Estimated by a model fitted to DFT

- β-silicon nitride, O_N–Si_i: ML-DFT-HSE06 pair binding energy (O_N• + Si_i× -> (O_N–Si_i)•, energy cost of separating the pair) 1.79 eV
- ceria (CeO2) [Fm-3m], Ca on Ce's site next to Na on Ce's site: ML-DFT-HSE06 pair binding energy (neutral pair from neutral constituents, energy cost of separating the pair) 1.06 eV
- cubic cadmium telluride, Sr_Cd–Mn_i: ML-predicted DFT-HSE06 pair binding energy (Sr_Cd× + Mn_i•• -> (Sr_Cd–Mn_i)••, energy cost of separating the pair) 0.14 eV
- hexagonal boron nitride, Ge_B–Ge_B: surrogate DFT-HSE06 pair binding energy (Ge_B× + Ge_B× -> (Ge_B–Ge_B)×, energy cost of separating the pair) 1.33 eV
- wurtzite beryllium oxide, Ge_Be–Hf_Be: ML-predicted DFT-HSE06 pair binding energy (Ge_Be′′ + Hf_Be× -> (Ge_Be–Hf_Be)′′, energy cost of separating the pair) 2.22 eV
- alpha-quartz germanium dioxide [P3_121], In_Ge–Si_O: ML-estimated DFT-HSE06 pair binding energy (neutral pair from neutral constituents, energy cost of separating the pair) 3.1 eV
- cubic Y2O3 [Ia-3], As on O's site next to Sr on Y's site: ML-estimated DFT-HSE06 pair binding energy (As_O× + Sr_Y′ -> (As_O–Sr_Y)′, energy cost of separating the pair) 0.21 eV
- wurtzite gallium nitride, Fe_i–Li_i: ML-DFT-HSE06 pair binding energy (Fe_i• + Li_i• -> (Fe_i–Li_i)••, energy cost of separating the pair) -0.29 eV
- monoclinic zirconia [P2_1/c], Hf_Zr–Mn_i: ML-predicted DFT-HSE06 pair binding energy (Hf_Zr× + Mn_i•• -> (Hf_Zr–Mn_i)••, energy cost of separating the pair) 0.05 eV
- MgO (magnesium oxide) [Fm-3m], Ga_Mg–Zr_Mg: estimated DFT-HSE06 pair binding energy (Ga_Mg• + Zr_Mg• -> (Ga_Mg–Zr_Mg)••, energy cost of separating the pair) -0.29 eV
- 3C-silicon carbide, B_Si–Ta_Si: estimated DFT-HSE06 pair binding energy (B_Si′ + Ta_Si• -> (B_Si–Ta_Si)×, energy cost of separating the pair) 0.61 eV
- rhombohedral lanthanum aluminate [R-3c], Mn_La–Sc_Al: estimated DFT-HSE06 pair binding energy (neutral pair from neutral constituents, energy cost of separating the pair) 0.33 eV